Machine-learning estimates, not calculations

crystal  symmetry  system  functional  remark  +1/0 charge-state transition energy above the VBM [eV]
diamond cubic Si  Fd-3m  V_Si-Mn_i pair  ML-HSE06  shallow levels aren't counted  0.36